Crystal; Symmetry; System; Theory; ΔM_tot [μB]
CaCuTe2S7; Ama2; neutral Te vacancy, Te-rich; ML-DFT (r2SCAN); 0.0
L10 TaIr; -; neutral vacant Ir site (VIr), Ir-rich; ML-DFT (r2SCAN); 0.0